Machine-learning estimates

With ML-r2SCAN+rVV10 shifted to the HSE06 gap, we obtain for N14H16 (P-1, #2) an Abbe's number of 42. With ML-r²SCAN, we obtain for La5ZnCo2Ru2Rh3 (C2/m) a DOS at the Fermi level of 0.51 per eV per atom. Calculations on Mn3NiAs4 (Pm, #6) with ML-r²SCAN yield a r.m.s. Fermi speed of 3.5 ×10⁵ m/s. Calculations on MgSe/Al0.5In0.5As, (110) orientation, at the in-plane lattice constant of GaAs0.4375Sb0.5625 with ML-HSE06+SOC yield an estimated band gap E_g of the first layer of 3.6 eV. Calculations on LiMnAgTeSeO6 (C2/m, #12) with ML-r²SCAN yield a r2SCAN-calculated gap in the absence of spin-orbit effects of 0.6 eV. Calculations on Nb2O5 (Pmmn, #59) with ML-r²SCAN yield a mean vibrational frequency of 382 cm-1. Calculations on Al4Cl10I3NMg (P-1, #2) with ML-r2SCAN+rVV10 yield an elastic modulus c13 of 5 GPa. Calculations on Ta2GdBe2 (P4/mbm, #127) with ML-r²SCAN yield an imaginary part of the interband dielectric function at 1.5 eV of 24. Calculations on RbCeBr3 (P63cm, #185) with ML-r2SCAN+U+rVV10 shifted to the HSE06 gap yield a direct absorption onset at α = 1 μm⁻¹ of 1.7 eV. Calculations on Mn4S (P2/c, #13) with ML-r²SCAN yield a ρ of 5.6 g/cc. With ML-HSE06+D3, we obtain for Cu2InAlSe4 (P1, #1) an estimated E_gap with SO coupling of 1.5 eV. With ML-r²SCAN, we obtain for La7Nd8GdS3O21 (Pc, #7) an ε_ionic of 18.